{"compound": "LiAs3O6(SeO3)2", "space_group": "P-1", "method": "ML-r2SCAN + spin-orbit coupling", "conduction-band spin-splitting coefficient α [eV Å]": 0.0000}
{"compound": "MgZnSi2P4", "space_group": "I-4", "system": "neutral vacant Mg site, Mg-rich", "method": "ML-r2SCAN", "change in total magnetic moment [Bohr magnetons]": 0.06}
{"compound": "double perovskite Sr2YRuO6", "method": "ML-r2SCAN and HSE06", "summed IR intensity ΣI_IR [km/mol]": 12553}
{"compound": "BaLaCuH4O", "space_group": "Ama2", "method": "ML-r2SCAN shifted to the HSE06 gap", "η_max of an ideal 0.5 μm thick solar cell (direct transitions only) [%]": 4.8}
{"compound": "La2Co2AlSn3", "space_group": "Cm", "method": "ML-r2SCAN", "electronic density of states at the Fermi level N(EF) [per eV per atom]": 0.418}
{"compound": "SrPd3", "space_group": "R-3m", "method": "ML-r2SCAN", "elastic constant C13 [GPa]": 72}
{"compound": "CdCa3Te4", "space_group": "P-43m", "system": "Ca self-interstitial", "method": "ML-r2SCAN+rVV10 with HSE06 band edges", "remark": "further charges may be stable", "charge-state transition level (0/+) under the CBM [eV]": 0.38}
{"compound": "Ti2NiPdCu2Ca2", "space_group": "P-4m2", "method": "ML-r2SCAN", "mean imaginary dielectric constant ε₂ due to interband transitions at wavelengths of 800 to 2500 nm": 34.6}
{"compound": "Mn3Al26V2Ni30Rh18", "space_group": "R-3m", "method": "ML-r2SCAN", "volume [Å³/atom]": 12.4}
{"compound": "Hf3Zr3NiZn2", "space_group": "P-1", "method": "ML-r2SCAN", "cohesive energy [eV/atom]": 5.04}
{"compound": "Y2Cu2Ga", "space_group": "Immm", "method": "ML-r2SCAN", "light transmittance τv of a 10 nm layer [%]": 36.2}
{"compound": "TaSi2GeHS8", "space_group": "P-1", "method": "ML-r2SCAN+rVV10", "estimated Eg (direct) [eV]": 1.54}
{"compound": "cubic ZnGa2O4(111) on spinel ZnCr2O4(110), lattice match 2", "method": "ML-r2SCAN+rVV10", "minimum distance across the interface d_min [angstrom]": 1.81}
{"compound": "Sr6Cd2CoO12", "space_group": "I4/mmm", "method": "ML-r2SCAN+U", "solar absorptance of an opaque sample [%]": 70.1}
{"compound": "Ba3Ge4In2", "space_group": "P-3m1", "method": "ML-r2SCAN", "small-sphere absorption in water over the 700–1350 nm range [μm²/μm³]": 5.01}
{"compound": "cubic GaSb(110) on tetragonal TlInSe2(110)", "method": "ML-r2SCAN+rVV10", "interface dipole [eV]": 0.65}
{"compound": "Hf3Ni2PtIn3", "space_group": "P-62m", "method": "ML-r2SCAN", "spectral width of the hyperbolic regime [eV]": 0.370}
{"compound": "D022 NbGa3(101)/cubic SrF2(111)", "method": "ML-r2SCAN+rVV10 with HSE06 band edges", "remark": "this method failed a lab check", "Schottky barrier height for holes [eV]": 6.26}
{"compound": "CaSc2Al3", "space_group": "P4/mmm", "method": "ML-r2SCAN", "elastic constant C33 [GPa]": 89}
{"compound": "SmPrNb2O8", "space_group": "P4/nnc", "method": "ML-r2SCAN shifted to the HSE06 gap", "no(589 nm)": 2.13}
{"compound": "BeInGaTe3S", "space_group": "P1", "method": "ML-r2SCAN+rVV10 and r2SCAN", "Fröhlich α (holes)": 0.55}
{"compound": "Fm-3m SrCl2(110) on Fm-3m SnF3(100)", "method": "ML-r2SCAN+rVV10", "interface dipole [eV]": -0.98}
{"compound": "Rb2K2B10O17", "space_group": "C2/c", "method": "ML-r2SCAN + spin-orbit coupling", "spin-orbit-induced spin splitting in the valence band [meV]": 0.00}
{"compound": "glassy niobium-zinc-tellurium (54 at.% Nb, 27 at.% Zn and 19 at.% Te)", "method": "ML-r2SCAN+rVV10", "remark": "a learned potential made the glass", "mean coordination number": 10.3}